| Crystal | Theory | Remark | Work of separation (WoS) [J/m^2] |
|---|---|---|---|
| TiAl(101)/MoSi$_{2}$(001) (molybdenum disilicide structure) interface | ML-r²SCAN+rVV10 | this method failed a lab check | 3.7 |
| Be(0001)/Si-terminated W$_{5}$Si$_{3}$(110) (W5Si3 structure) interface | ML-r²SCAN+rVV10 | this method failed a lab check | 2.8 |
| Os(0001)/LaOBr(001) (matlockite structure) interface | ML-r²SCAN+rVV10 | this method failed a lab check | 0.5 |
| Pt3Sn(111) on SnO2(110) (rutile structure) | ML-r²SCAN+rVV10 | this method failed a lab check | 1.5 |
| Os(0001) on MgWO4(010) (wolframite structure) | ML-r²SCAN+rVV10 | this method failed a lab check | 0.9 |
| Rh(001)/YTaO$_{4}$(010) (M′-fergusonite structure) interface | ML-r²SCAN+rVV10 | this method failed a lab check | 1.1 |
| Au(111)/LaGaO$_{3}$(100) (orthorhombic perovskite structure) interface | ML-r²SCAN+rVV10 | this method failed a lab check | 0.8 |
| Re(0001)/NiGe(111) (MnP structure) interface | ML-r²SCAN+rVV10 | this method failed a lab check | 3.7 |